Estimated by a model fitted to DFT

| Formula | Theory | Remark | Interfacial work of separation [J/m2] |
|---|---|---|---|
| W2C (101) on top of OsP2 (010) | surrogate r2SCAN+rVV10 | this method failed a lab check: work of separation | 3.4 |
| Pd2Si (10-10) on top of TbVO4 (100) | surrogate r2SCAN+rVV10 | this method failed a lab check: work of separation | 1.2 |